Estimated by a model fitted to DFT

LaAlO3 (space group R-3c), Fe interstitial carrying total charge 0, rhombohedral by ML-r2SCAN -> migration barrier 1.25 eV
C, interstitial Ag atom carrying total charge +1, diamond-cubic by ML-r2SCAN -> kinetic barrier to long-range diffusion 3.93 eV
ZnS, interstitial W atoms [0], zinc-blende by estimated HSE06 -> migration energy 1.22 eV
GeO2 (space group P42/mnm), B atom at an interstitial site with charge -1, rutile by ML-HSE06 -> activation energy for migration 1.65 eV
4H-SiC, W_int in the +1 charge state by ML-predicted r2SCAN -> diffusion barrier 2.51 eV
CaF2 (space group Fm-3m), migration of interstitial germanium, fluorite-type, charge +4 by surrogate r2SCAN -> rate-limiting migration barrier 2.39 eV
anatase TiO2, diffusing Mo interstitials carrying total charge +2 by ML-predicted r2SCAN -> migration energy 1.46 eV
ZrO2 (space group P4_2/nmc), vanadium hopping between interstitial positions, tetragonal, +3 charge state by surrogate r2SCAN meta-GGA -> migration barrier 2.35 eV
SrTiO3, +1 state of As_O + V_O complex, tetragonal by ML-estimated HSE06 -> kinetic barrier to long-range diffusion 1.35 eV
CdTe (space group F-43m), F on the Te site paired with a Te vacancy in charge state -1, zinc-blende by ML-r2SCAN -> migration energy 1.76 eV
Al2O3 (space group R-3c), tellurium migration by the interstitial mechanism, corundum, charge +2 by ML-r2SCAN -> migration barrier 2.52 eV
ZnTe, P_i with charge +3, zinc-blende by ML-estimated HSE06 -> long-range migration barrier 1.19 eV
Si3N4 (space group P63/m), Se on interstitial sites with charge -2, β-phase by surrogate r2SCAN -> kinetic barrier to long-range diffusion 0.22 eV
wurtzite ZnO, mobile interstitial Pt with charge +2 by surrogate r2SCAN -> activation energy for migration 1.02 eV
AlAs (space group F-43m), carbon hopping via vacancies, zinc-blende, on Al's site, paired with a vacancy of Al, charge -2 by estimated HSE06 -> migration enthalpy 2.85 eV